Surrogate-model predictions

Task: estimate the ML-predicted HSE06 result for an interstitial manganese atom adjacent to an interstitial nickel atom in hafnium oxide (HfO$_2$) (space group Pca2$_1$) (remark: shallow levels aren't counted).
Answer: (2+/3+) level relative to the valence band maximum 2.55 eV